Formula & Symmetry & Functional & Enthalpy of formation [eV per atom] \\
\hline
CaRhPtGa₂ & P4/nmm, tetragonal & ML-r²SCAN & -0.9 \\